Fe4Pd4B (I4/mmm), (110) surface by ML-RPBE => DFT (RPBE) adsorption energy for O* -0.09 eV